Estimates from a network trained on simulations for possibly hypothetical materials (not calculations).

[ML-r²SCAN+U] CoZr₃F₁₅ (R-3, rhombohedral): hole effective mass m_p* = 30 m_0
[ML-r²SCAN+rVV10] MgB₃O₃(OLi)₅·5H₂O (P-1, triclinic): hole effective mass m_p* = 14 m_0
[ML-r²SCAN+rVV10] Hf3SnO8 (P-1): hole effective mass m_p* = 3.1 m_0
[ML-r²SCAN+rVV10] SrYAuSe₃ (Cmcm, orthorhombic): hole effective mass m_p* = 0.7 m_0
[ML-DFT-r2SCAN] Nd₂Cu₂O₅ (Pbam, orthorhombic): hole effective mass m_p* = 2.1 m_0
[ML-DFT-r2SCAN] Ba₃YPtRuO₉ (C2/m, monoclinic): hole effective mass m_p* = 5 m_0
[ML-r²SCAN+rVV10] Sr₂B₂S₅ (P1, triclinic): hole effective mass m_p* = 1.6 m_0
[ML-r²SCAN+rVV10] Sr₂CaSe₃ (P-3m1, trigonal): hole effective mass m_p* = 0.8 m_0